| Formula | Space group | Method | K0 [GPa] |
|---|---|---|---|
| Ti8Sc3N2 | C2/m | ML-r2SCAN | 112 |